Predictions of a model fitted to DFT for known or invented materials.

ML-r²SCAN run on BGeF₅ in P1 finished: conduction-band effective mass = 1.54 m₀
ML-r²SCAN run on SrLi3Ga12Pt2 in R3 finished: bulk modulus B0 = 70 GPa
ML-r²SCAN run on Ga₇Cd₆O₁₆ in I4̄3d, Ga_Cd–Cd_Ga double antisite, charge: 0 finished: antisite pair formation energy (nearby sites) = 1.08 eV
ML-r²SCAN run on MoWC in Pca2₁ finished: ρ(300 K) = 31.5 micro-ohm cm
ML-r2SCANh run on Mn₂ScMgN₄ in Cm (remark: without LO-TO splitting) finished: highest Γ-point phonon frequency = 700 cm-1
ML-r²SCAN run on Ni₃FeMn₄P₁₂ in Cmcm finished: bulk modulus B0 = 143 GPa
ML-r2SCAN+rVV10 run on monolayer PtTe2 on Pt(100) finished: unrelaxed interfacial cleavage energy = 2.09 J/m2
ML-r²SCAN run on ScRh3 on O-terminated diamond(001) finished: interface energy E_int = -3.41 J/m2
ML-HSE run on HfBa₆O₈ in Fm3̄m, Oᵢ (remark: further charges may be stable) finished: (0/−) charge transition level above the VBM = 2.06 eV
ML-RPBE run on Ta₄Ge₃Se₆Te₈ (0001) in P3̄ finished: RPBE ΔE_ads(*C) = 4.53 eV
ML-r2SCAN with HSE06 band edges run on Ti₅Si₃/GaN (0001) stack (remark: this method failed a lab check) finished: electron injection barrier = 0.25 eV
ML-GW (G₀W₀@HSE06) run on B2O3 in Cm finished: estimated E_gap = 10.87 eV